Estimated by a model fitted to DFT

| Compound | Functional | Work of separation per unit area [J/m²] |
|---|---|---|
| TaB₂ (101̄2) grown on Mo₃Si (100) | ML-r2SCAN+rVV10 | 4.2 |